Estimated by a model fitted to DFT

According to ML-predicted r2SCAN+rVV10, AlN(10-10) grown on KLaTe2(10-14) has an interface separation energy of 1.38 J m⁻². At the ML-predicted r2SCAN+rVV10 level, Pnnm Pd2B(110) on P42/mnm MoO2(100) shows an interface separation energy of 1.09 J m⁻². According to ML-predicted r2SCAN+rVV10, TiH2(101) grown on NdS2(100) (remark: this method failed a lab check: work of separation) has an interface separation energy of 0.98 J m⁻². At the ML-predicted r2SCAN+rVV10 level, Im-3m V(110) on P4/nmm CaHI(001) (remark: this method failed a lab check: work of separation) shows an interface separation energy of 0.43 J m⁻². According to ML-predicted r2SCAN+rVV10, Sb2Te3(0001) grown on BeSe(100) has an interface separation energy of 0.32 J m⁻². At the ML-predicted r2SCAN+rVV10 level, CrB(111) grown on SrHCl(001) (remark: this method failed a lab check: work of separation) shows an interface separation energy of 0.44 J m⁻². According to ML-predicted r2SCAN+rVV10, Pm-3m SrHg(111) on P63/mmc BaNiO3(10-10) (remark: this method failed a lab check: work of separation) has an interface separation energy of 2.02 J m⁻². At the ML-predicted r2SCAN+rVV10 level, NbRh3(111) grown on Ge(100) (remark: this method failed a lab check: work of separation) shows an interface separation energy of 3.04 J m⁻². According to ML-predicted r2SCAN+rVV10, Ba3V2O8(01-12) grown on Sb2S3(100) has an interface separation energy of 0.41 J m⁻². At the ML-predicted r2SCAN+rVV10 level, ScAl3(110) grown on BaSnO3(110) (remark: this method failed a lab check: work of separation) shows an interface separation energy of 2.93 J m⁻². According to ML-predicted r2SCAN+rVV10, P63/mmc Pt2B(0001) on Immm LiC(112) (remark: this method failed a lab check: work of separation) has an interface separation energy of 1.99 J m⁻². According to ML-predicted r2SCAN+rVV10, LuMg(111) grown on CrB4(001) has an interface separation energy of 3.79 J m⁻². At the ML-predicted r2SCAN+rVV10 level, Ga(010) on top of BeAl2O4(101) (olivine type) (remark: this method failed a lab check: a work of adhesion's change between two substrates) shows a work of interfacial separation per unit area of 0.89 J m⁻². According to ML-predicted r2SCAN+rVV10, Nb3Pt(110) grown on cubic ZrO2(110) (remark: this method failed a lab check: work of separation) has an interface separation energy of 2.85 J m⁻². According to ML-predicted r2SCAN+rVV10, Nb3B2(111) grown on TiSe(10-10) has an interface separation energy of 2.83 J m⁻². At the ML-predicted r2SCAN+rVV10 level, TiPtGe(110) grown on Rb2Se(110) shows an interface separation energy of 1.13 J m⁻². According to ML-predicted r2SCAN+rVV10, IrSi(011) grown on ScB2(11-20) has an interface separation energy of 4.78 J m⁻². According to ML-predicted r2SCAN+rVV10, I4/mmm MoSi2(110) on P42/mnm IrO2(100) has an interface separation energy of 3.22 J m⁻². At the ML-predicted r2SCAN+rVV10 level, CaCd2As2(0001) grown on orthorhombic CsPbBr3(010) shows an interface separation energy of 0.58 J m⁻². At the ML-predicted r2SCAN+rVV10 level, SrPd5(10-10) grown on ThSe(100) shows an interface separation energy of 3.23 J m⁻². At the ML-predicted r2SCAN+rVV10 level, Pnnm RuSb2(010) on Pmn21 Cu2HgSiS4(110) shows an interface separation energy of 0.71 J m⁻². At the ML-predicted r2SCAN+rVV10 level, Fm-3m Al(111) on Pm-3m YPd3(100) shows an interface separation energy of 3.96 J m⁻². According to ML-predicted r2SCAN+rVV10, Ag(001) on MoN-ended MoN(11−20) (δ-MoN structure) (remark: this method has passed no lab check, and failed one on pairs that react) has a work of interfacial separation per unit area of 2.24 J m⁻². At the ML-predicted r2SCAN+rVV10 level, Pm-3m SrMg(111) on Pmmn Cu3Al(100) shows an interface separation energy of 1.96 J m⁻².